Properties predicted by machine learning for materials that may not exist (not first-principles results).

Within ML-r2SCAN+U, VSnAs4S8 (space group P-1) is found to have a vibrational contribution to the free energy at 100 K of 32.3 meV per atom.
Within ML-r2SCAN meta-GGA, trigonal Sc3Cd2Cu2As4 (space group P-3m1, trigonal) is found to have a vibrational contribution to the free energy at 100 K of 22.6 meV per atom.
Within ML-r2SCAN meta-GGA, tetragonal ordered Ga0.2Al0.8N (space group I-4, tetragonal) is found to have a vibrational contribution to the free energy at 100 K of 95.4 meV per atom.
Within ML-r2SCAN meta-GGA, monoclinic Rb2Na3P3O10 (space group C2/c, monoclinic) is found to have a vibrational contribution to the free energy at 100 K of 76.0 meV per atom.
orthorhombic Y7Zr4Fe14Si8 (space group Amm2, orthorhombic) was studied in ML-r2SCAN meta-GGA, where its vibrational contribution to the free energy at 100 K equals 34.3 meV per atom.
triclinic Al6Hg3Te11Se2 (space group P-1, triclinic) was studied in ML-r2SCAN meta-GGA, where its vibrational contribution to the free energy at 100 K equals 17.6 meV per atom.
rhombohedral Y3LaS6 (space group R-3, rhombohedral) was studied in ML-r2SCAN+rVV10, where its vibrational contribution to the free energy at 100 K equals 31.4 meV per atom.
Within ML-r2SCAN meta-GGA, monoclinic MgPtSiO5 (space group C2/c, monoclinic) is found to have a vibrational contribution to the free energy at 100 K of 84.0 meV per atom.
Within ML-r2SCAN+rVV10, Ba2GaSnP (space group P21/m) is found to have a vibrational contribution to the free energy at 100 K of 14.5 meV per atom.
hexagonal Eu4OBr6 (space group P6_3mc, hexagonal) was studied in ML-r2SCAN+rVV10, where its vibrational contribution to the free energy at 100 K equals 12.8 meV per atom.
Within ML-r2SCAN meta-GGA, KPrSiS4 (space group P21) is found to have a vibrational contribution to the free energy at 100 K of 36.8 meV per atom.
monoclinic Ti2V2C3 (space group C2/m, monoclinic) was studied in ML-r2SCAN meta-GGA, where its vibrational contribution to the free energy at 100 K equals 80.5 meV per atom.